Estimates, from a fitted model

For each compound: ML-estimated Debye temperature [K]; ML-estimated H_V [GPa]; ML-estimated formation enthalpy [eV atom⁻¹]; ML-estimated shear modulus [GPa]
CrV4S8: 404 5.3 -1.1 48
Mg9Ge3P10: 422 4.73 -0.57 35
LaCo<sub>3</sub>Ge: 293 5.8 -0.39 44
Mn<sub>3</sub>Ge<sub>2</sub>Te<sub>6</sub>: 156 1.61 -0.34 15
ZrSiNi: 512 9.5 -0.9 100
AuIO2 (Pmma): 156 2.27 -0.19 16
SbSe<sub>0.38</sub>S<sub>1.62</sub>: 202 0.95 -0.25 16
chromium selenide bromide: 213 2.07 -0.9 17
LiN<sub>6</sub>: 337 1.03 0.29 12
CaPtBi<sub>2</sub> (Pnma, no. 62): 171 2.18 -0.65 22
Cu<sub>1.35</sub>Mn<sub>0.71</sub>As<sub>0.235</sub>P<sub>0.705</sub>: 298 3.84 -0.26 48
Sn0.1Ge0.9S: 259 1.39 -0.35 20
Ca0.6Sr0.4Mn2P2: 347 4.63 -0.9 39
Ce<sub>16</sub>TeGa<sub>12</sub> (P-62m, no. 189): 206 2.88 -0.68 26
GaNiSm: 262 5.0 -0.61 33
AuSn4Rh: 199 3.20 -0.31 30
KPd<sub>2</sub>Se<sub>2</sub>: 186 1.16 -0.64 15
GdCo<sub>4</sub>Mn: 333 5.3 -0.18 58
Mg<sub>4</sub>Au<sub>7</sub>Se<sub>6</sub>: 169 1.24 -0.59 21
HfTiEr: 219 1.80 -0.07 35
NbTeTiV: 305 5.0 -0.43 59
ScGa<sub>2</sub>SO<sub>6</sub>: 438 7.3 -2.4 40
LiMgInSb: 253 2.47 -0.44 25
LaRuNO: 364 7.7 -1.8 65